amorphous Zr78Mg22 oxynitride with 18% N / ML-r²SCAN+rVV10 (remark: a learned potential made the glass) / density 5.12 g cm⁻³
a-Te₀.₈₃Sb₀.₁₇ / ML-r²SCAN+rVV10 (remark: a learned potential made the glass) / density 5.86 g cm⁻³
amorphous silicon zirconium yttrium oxynitride (Si₀.₆₉Zr₀.₂₁Y₀.₁O₀.₈₅₆N₀.₇₂₉) / ML-r²SCAN+rVV10 (remark: a learned potential made the glass) / density 3.66 g cm⁻³
amorphous Ti65Bi18As17 oxide / ML-r²SCAN+rVV10 (remark: a learned potential made the glass) / density 5.01 g cm⁻³
a-Hf₀.₅₇Zr₀.₂₈Lu₀.₀₉W₀.₀₆O₂.₀₂ / ML-r²SCAN+rVV10 (remark: a learned potential made the glass) / density 8.14 g cm⁻³
a-Zn₀.₅₆Ga₀.₂₁Sn₀.₁₄Hf₀.₀₉O₁.₃₃ / ML-r²SCAN+rVV10 (remark: a learned potential made the glass) / density 6.19 g cm⁻³
amorphous Sr85Si9Ca6 oxide / ML-r²SCAN+rVV10 (remark: a learned potential made the glass) / density 4.29 g cm⁻³
a-W₀.₅₇Sn₀.₄₃O₂.₅₇ / ML-r²SCAN+rVV10 (remark: a learned potential made the glass) / density 6.01 g cm⁻³